# Properties predicted by machine learning (not simulated directly)

We ran ML-r²SCAN+rVV10 on the BiSe2O5(OH) bilayer (remark: this method failed a lab check) and found that its work of separation is 0.300 J/m².
We ran ML-r²SCAN+rVV10 with HSE06 band edges on the 1L-MoSi2N4/RuAl(110) interface (remark: this method failed a lab check) and found that its electron barrier is 0.62 eV.
When IrO2(101) on a TlSe(100) substrate is calculated with ML-r²SCAN+rVV10 with HSE06 band edges (remark: this method failed a lab check), the electron barrier is 0.17 eV.
When TbZr7AgC5S (P-3m1) is calculated with ML-r2SCAN meta-GGA, the energy of formation is -0.98 eV/atom.
We ran ML-r²SCAN+rVV10 with HSE06 band edges on the interface between Rh(111) and MgF2(100) and found that its electron barrier is 3.15 eV.
When Cs2Ag2UTe4 (C2/m) is calculated with ML-r2SCAN meta-GGA, the electronic permittivity by r2SCAN is 6.97.
When a-(Al2O3)0.639(SiO2)0.361 is calculated with ML-HSE06 hybrid DFT (remark: a learned potential made the glass), the estimated gap with tail states is 5.42 eV.
We ran ML-r2SCAN meta-GGA on La2Ir4GaGe3 (I41/amd) and found that its shear modulus is 53 GPa.
When BaSr7Al4Sb4O24 (P1) is calculated with ML-r2SCAN meta-GGA, the shear modulus is 106 GPa.
We ran ML-HSE06 with spin–orbit coupling on the CdSe0.5625S0.4375/InAs heterojunction on Al0.1875Ga0.8125Sb(001) (remark: this method failed a lab check) and found that its hole barrier from the first layer into the second is -0.91 eV.
We ran ML-r2SCAN meta-GGA on Sc3Hf6Ir6PdPt2Bi3Sb6 (Imm2) and found that its energy of formation is -1.01 eV/atom.
When Ba3U4O12 (C2/m) is calculated with ML-r²SCAN+U, the bulk modulus is 127 GPa.